Estimates, from a fitted model

Columns: ML-estimated refractive index; ML-estimated hardness [gigapascals]; ML-estimated melting temperature T_m [K]
TbYO3 1.98 8.0 2466
BiF₀.₁Br₀.₉O 2.42 1.31 880
PtK₄O₄ 1.81 2.43 1062
Cu(OsSe4)2 3.54 3.09 1098
Ba₀.₃₂Sr₃.₆₈As₂.₆ [#220] 3.06 2.16 1698
Cu2PtCl6 2.15 1.29 622
TlAlS₂ [#15] 2.47 1.06 1095
MgNa₃C₂FO₆ 1.50 2.49 1100
K₀.₂InNa₀.₈Si₂O₆ 1.67 8.2 1757
ZrSrSi₃O₉ 1.66 9.4 1899
CaLi₂Se₂O₈ [#15] 1.63 2.77 983
CdN₂H₆Br₂ 1.74 0.85 611
MgCu₃V₂Br₂O₈ [#72] 2.15 4.81 1176
MgIn₆S₁₀ 2.57 2.73 1349
Cs₃C₂F₅ 1.43 0.97 664
Mn₀.₈In₂.₂O₄ 2.06 7.7 1984
LiDy₀.₉₉₅Ho₀.₀₀₅F₄ 1.47 2.45 1135
AsF₂H₂Rb 1.55 1.00 430
Rb₂WO₆Li₄ 1.72 3.16 1118
TiAlHO4 1.99 10.5 1457
TaKH₆ 1.78 1.67 671
Eu2CO4 1.92 5.1 1555
Ca₀.₈₄K₀.₁₆O₂ 1.67 4.10 1386
NdLiSe₂ 2.59 2.01 1633